## Ca4Zr15Ga3SnBi10 in P31m, trigonal
ML-DFT (r2SCAN) results
compression modulus: 78 GPa

## ordered Ba1.5Ca0.5CdCu3F12 in I422, tetragonal
ML-DFT (r2SCAN) results
remark: without LO-TO splitting
highest-frequency Γ mode without LO–TO splitting: 526 cm^-1

## cubic zinc aluminate (110)/hexagonal Y5Ge3(10-10) interface
ML-r2SCAN+rVV10 results
remark: this method failed a lab check
ideal work of separation: 2.8 J m⁻²

## crystalline PdRu gate electrode on hafnium silicate, with 4.5 interfacial O atoms per nm²
ML-DFT (r2SCAN) results
remark: a learned potential made the glass
unrelaxed W_sep: 1.1 J m⁻²

## NaAl7ON7H in C2/m, monoclinic
ML-DFT (r2SCAN) results
m_h*: 2.5 mₑ

## KTa0.5Nb0.5O3/strontium stannate, strained to La0.5Bi0.5Al0.25Sc0.75O3 (001)
an ML model of a dielectric-dependent hybrid+SOC results
remark: this method failed a lab check
conduction band lineup (SrSnO3 measured from KTa0.5Nb0.5O3): 0.7 eV

## MnTi3 in P63/mmc, neutral Mn vacancy, Mn-rich
ML-DFT (r2SCAN) results
energy of formation: 2.0 eV

## Mo5Ir in P4/mmm, (101) surface
ML-DFT (r2SCAN) results
E_surf: 3.0 J m⁻²